1. Al1 Ba1 S2 (#24): ML-r²SCAN elastic constant (C66) 23 GPa
2. Mg1 O1 Pb3 (#63): ML-r²SCAN elastic constant (C66) 15 GPa
3. O6 Ra1 V2 (#15): ML-r²SCAN elastic constant (C66) 15 GPa
4. Ag1 Hf1 Ti2 (#123): ML-r²SCAN elastic constant (C66) 47 GPa
5. Sr5 Zn1 (#123): ML-r²SCAN elastic constant (C66) 10 GPa
6. Ge15 Mn1 (#65): ML-r²SCAN elastic constant (C66) 45 GPa
7. Ba2 Si2 Y1 (#71): ML-r²SCAN elastic constant (C66) 31 GPa
8. BaNd2CdO5 (Immm): ML-r2SCAN+U elastic constant (C66) 34 GPa